Q: What does ML-r2SCAN+rVV10 give for amorphous Hf43Y34Ge23 oxide (remark: a learned potential made the glass)?
A: The density is 6.9 g/cm³.

Task: estimate the ML-r2SCAN+rVV10 result for Al$_{2}$O$_{3}$-La$_{2}$O$_{3}$ glass (molar ratio 56:44) (remark: a learned potential made the glass).
Answer: density 4.8 g/cm³

Task: estimate the ML-r2SCAN+rVV10 result for Ga$_{2}$O$_{3}$-MgO-WO$_{3}$-In$_{2}$O$_{3}$ glass (molar ratio 56.8:25.6:14.4:3.2) (remark: a learned potential made the glass).
Answer: density 5.3 g/cm³

Q: What does ML-r2SCAN+rVV10 give for amorphous Zn45Al38As17 oxide (remark: a learned potential made the glass)?
A: The density is 4.4 g/cm³.

Q: What does ML-r2SCAN+rVV10 give for HfO$_{2}$-doped SnO$_{2}$ glass (18 mol% HfO$_{2}$) (remark: a learned potential made the glass)?
A: The density is 7.1 g/cm³.

Q: What does ML-r2SCAN+rVV10 give for HfO$_{2}$-Sc$_{2}$O$_{3}$-Al$_{2}$O$_{3}$-MgO glass (molar ratio 77.5:8.1:7.5:6.9) (remark: a learned potential made the glass)?
A: The density is 7.9 g/cm³.

Q: What does ML-r2SCAN+rVV10 give for Te$_{52}$Sb$_{26}$Ge$_{22}$ glass (remark: a learned potential made the glass)?
A: The density is 5.7 g/cm³.

Q: What does ML-r2SCAN+rVV10 give for As$_{39}$Se$_{39}$Ta$_{16}$Sb$_{6}$ glass (remark: a learned potential made the glass)?
A: The density is 5.8 g/cm³.

Task: estimate the ML-r2SCAN+rVV10 result for amorphous Ta54La25Co21 oxide (remark: a learned potential made the glass).
Answer: density 7.2 g/cm³

Task: estimate the ML-r2SCAN+rVV10 result for SnO$_{2}$-In$_{2}$O$_{3}$-ZrO$_{2}$ glass (molar ratio 82.8:7.5:9.7) (remark: a learned potential made the glass).
Answer: density 6.5 g/cm³

Task: estimate the ML-r2SCAN+rVV10 result for Al$_{2}$O$_{3}$-ZnO-WO$_{3}$ glass (molar ratio 30.7:57.5:11.8) (remark: a learned potential made the glass).
Answer: density 4.7 g/cm³

Task: estimate the ML-DFT-r2SCAN result for amorphous Co61P16Sr16Al7 (remark: a learned potential made the glass).
Answer: density 5.9 g/cm³

Q: What does ML-r2SCAN+rVV10 give for amorphous Ge36Sb11Se32Te21 (remark: a learned potential made the glass)?
A: The density is 5.2 g/cm³.

Q: What does ML-r2SCAN+rVV10 give for TeO$_{2}$-Al$_{2}$O$_{3}$-HfO$_{2}$ glass (molar ratio 49.4:17.6:32.9) (remark: a learned potential made the glass)?
A: The density is 5.9 g/cm³.

Task: estimate the ML-r2SCAN+rVV10 result for Hf$_{0.53}$Si$_{0.47}$O$_{1.19}$N$_{0.54}$ glass (remark: a learned potential made the glass).
Answer: density 6.6 g/cm³

Task: estimate the ML-r2SCAN+rVV10 result for PbO-TeO$_{2}$ glass (molar ratio 52:48) (remark: a learned potential made the glass).
Answer: density 7.0 g/cm³

Q: What does ML-r2SCAN+rVV10 give for La$_{2}$O$_{3}$-MgO glass (molar ratio 56.2:43.8) (remark: a learned potential made the glass)?
A: The density is 5.7 g/cm³.

Task: estimate the ML-r2SCAN+rVV10 result for Se$_{47}$As$_{28}$Ta$_{25}$ glass (remark: a learned potential made the glass).
Answer: density 6.6 g/cm³

Q: What does ML-r2SCAN+rVV10 give for amorphous Si56W20Ba17Mg7 oxide (remark: a learned potential made the glass)?
A: The density is 3.9 g/cm³.

Task: estimate the ML-DFT-r2SCAN result for amorphous Ni53Nb39B8 (remark: a learned potential made the glass).
Answer: density 8.6 g/cm³

Task: estimate the ML-r2SCAN+rVV10 result for amorphous Si65Zr19Mg16 oxynitride with 48% N (remark: a learned potential made the glass).
Answer: density 3.4 g/cm³

Q: What does ML-r2SCAN+rVV10 give for Se$_{39}$Si$_{27}$Ge$_{18}$As$_{16}$ glass (remark: a learned potential made the glass)?
A: The density is 4.0 g/cm³.

Q: What does ML-r2SCAN+rVV10 give for amorphous Si56B23Ti17Ge4 oxide (remark: a learned potential made the glass)?
A: The density is 2.4 g/cm³.

Task: estimate the ML-r2SCAN+rVV10 result for Si$_{0.5}$Al$_{0.37}$Ca$_{0.13}$O$_{0.67}$N$_{0.67}$ glass (remark: a learned potential made the glass).
Answer: density 2.9 g/cm³

Task: estimate the ML-r2SCAN+rVV10 result for SiO$_{2}$-La$_{2}$O$_{3}$-CaO-P$_{2}$O$_{5}$ glass (molar ratio 67.1:10.6:15.3:7.1) (remark: a learned potential made the glass).
Answer: density 3.3 g/cm³

Task: estimate the ML-r2SCAN+rVV10 result for amorphous Al52Zr20La18Si10 oxynitride with 15% N (remark: a learned potential made the glass).
Answer: density 4.3 g/cm³

Q: What does ML-DFT-r2SCAN give for non-crystalline Co$_{61}$B$_{30}$Zr$_{6}$Mo$_{3}$ (remark: a learned potential made the glass)?
A: The density is 8.0 g/cm³.

Task: estimate the ML-r2SCAN+rVV10 result for Ge$_{51}$S$_{37}$Te$_{12}$ glass (remark: a learned potential made the glass).
Answer: density 4.2 g/cm³

Q: What does ML-r2SCAN+rVV10 give for Al$_{0.86}$Mg$_{0.14}$O$_{0.2}$N$_{0.82}$ glass (remark: a learned potential made the glass)?
A: The density is 3.0 g/cm³.

Task: estimate the ML-r2SCAN+rVV10 result for HfO$_{2}$-GeO$_{2}$ glass (molar ratio 53:47) (remark: a learned potential made the glass).
Answer: density 6.9 g/cm³

Q: What does ML-r2SCAN+rVV10 give for SnO$_{2}$-SiO$_{2}$-WO$_{3}$ glass (molar ratio 46:36:18) (remark: a learned potential made the glass)?
A: The density is 4.8 g/cm³.

Q: What does ML-r2SCAN+rVV10 give for Se$_{62}$Ta$_{24}$Sb$_{14}$ glass (remark: a learned potential made the glass)?
A: The density is 6.7 g/cm³.